Rough figures, taken from calculations and perturbed at random.

If you need the valence band offset Ev(Si) − Ev(B0.7Si0.3O1N0.43) for amorphous B0.7Si0.3O1N0.43 on Si (remark: a learned potential made the glass; this method failed its lab check), approximate r2SCAN with hybrid band edges gives 3.15 eV.
Approximate r²SCAN lowest total energy found for defects 4.56 Å apart minus that of the nearest pair in the -2 charge state for Ag on Zn's site next to Li on Zn's site in wurtzite ZnO (P63mc): -0.13 eV.
Based on approximate r²SCAN, the E_f^vac for Cr migration by the vacancy mechanism in Mo (Im-3m, bcc, on Mo's site, paired with a vacancy of Mo) is estimated at 3.1 eV.
In the approximate r2SCAN+rVV10 with HSE06 band edges description of a tetrapalladium sulfide (001) (P-42_1c) contact to calcium sulfide (100) (Fm-3m) (remark: this method failed a lab check: a barrier's change between two metals on one substrate), the hole Schottky barrier is 1.77 eV.
If you need the peak energy of the highest guest-atom jump for diffusion of oxygen-site fluorine via oxygen vacancies in MgO (q = +1) (remark: At the highest saddle the closed shell isn't the lowest electronic state), approximate HSE gives 3.79 eV.
This section concerns a Σ5(310) GB in Co with interstitial C at site 1, whose energy of segregation per defect in approximate r2SCAN (VASP, cutoff ev: 450, mesh ang: 45) is -0.8 eV.
Approximate r²SCAN energy for Si-site substitution in the Si0.75Ge0.25 interior with respect to the main interfacial site for N incorporated on Ge or Si sites at the boundary between the Si0.75Ge0.25 layer and the underlying Si(001) (2D concentration of 1.69×10¹⁴ atoms per cm²) (remark: another sort of site lies lower; the alloy is an ordered stand-in; a nearly equal site gives another shift): 0.0 eV.
For the electron Schottky barrier for a Cu15Si4 (100) (I-43d) contact to lithium peroxide (10-12) (P6_3/mmc) (remark: this method failed a lab check: a barrier's change between two metals on one substrate), the approximate r2SCAN+rVV10 with HSE06 band edges value is about 1.61 eV.
For Zn in place of Ge or Si at the interface of Si0.75Ge0.25 on Si(001) (1.69×10¹⁴ per cm²) (remark: the alloy is an ordered stand-in), approximate HSE gives the interfacial segregation energy relative to bulk Si0.75Ge0.25 as 0.02 eV.
Within approximate PBE0, the transition level ε(+/0) measured from the VBM for Ga_{Si}–P_{Si} in α-quartz SiO2 comes to about 0.35 eV.
Within the approximate HSE06+SOC approximation, the conduction band offset Ec(GaN) − Ec(In0.375Al0.5Ga0.125N) for the In0.375Al0.5Ga0.125N/gallium nitride heterojunction, pseudomorphic on GaN(10−10) takes the value 0.46 eV.
When diffusion of aluminum-site copper via aluminum vacancies in Al is treated with approximate r²SCAN, the peak energy of the highest guest-atom jump is about 0.41 eV.
For Si0.0625Ge0.9375/Si0.21875Ge0.78125 on Si0.0625Ge0.9375(110), the conduction band offset Ec(Si0.21875Ge0.78125) − Ec(Si0.0625Ge0.9375) at the approximate HSE06+SOC level of theory is -0.02 eV.
Method: approximate HSE; property: binding energy Eb (> 0 is attractive) for neutral pair from neutral constituents; structure: Si_{Ga}–V_{Zn} in monoclinic InGaZnO4 (P2/m, compositionally ordered alloy) (remark: the host may rearrange around v_Zn(0)); value: about 2.8 eV.
Method: approximate HSE; property: transition level ε(2+/+) measured from the VBM; structure: S_{C}–Sn_{C} in cubic C (Fd-3m); value: about 2.34 eV.
This section concerns O_{N}–V_{N} in sinoite (Si2N2O) (remark: O_N–v_N(-4) may not be converged; at or just beyond a band edge in HSE06), whose transition level ε(2-/4-) measured from the VBM in approximate PBE0 is 7.41 eV.
